Rough figures, taken from calculations and perturbed at random

| crystal | space group | system | theory | result |
|---|---|---|---|---|
| Ge | Fd-3m | migration of interstitial As, diamond-cubic, charge 0, unpaired electrons: 1 | approximate HSE06 | rate-limiting migration barrier (in all three dimensions) 0.07 eV |
| GaSb | - | In_Ga–V_Ga pair carrying total charge -3, zinc-blende | approximate r2SCAN | migration barrier (in all three dimensions) 2.04 eV |